Q: What does ML-r2SCAN give for Ag2GaTe (P21/c)?
A: The estimated band gap is 0.0 eV.

Task: estimate the ML-r2SCAN result for FePt$_{8}$ (I4/mmm).
Answer: estimated band gap 0.0 eV

Task: estimate the ML-r2SCAN result for MnNbAl4Zn10Ga4 (Pmm2).
Answer: estimated band gap 0.0 eV

Q: What does ML-r2SCAN+rVV10 give for C$_{9}$H$_{13}$ClN$_{2}$O$_{2}$ (P$\bar{1}$)?
A: The estimated band gap is 3.0 eV.

Q: What does ML-r2SCAN give for W$_{24}$Mo$_{7}$Ge (Amm2)?
A: The estimated band gap is 0.0 eV.

Q: What does ML-r2SCAN+rVV10 give for Ra$_{5}$In$_{2}$O$_{2}$ (C2/m)?
A: The estimated band gap is 0.0 eV.

Q: What does ML-r2SCAN+rVV10 give for C₃H₁₀BaNO₉P₃ (P1̄)?
A: The estimated band gap is 6.1 eV.

Task: estimate the ML-r2SCAN result for Hf3Ti2Te3 (P-1).
Answer: estimated band gap 0.0 eV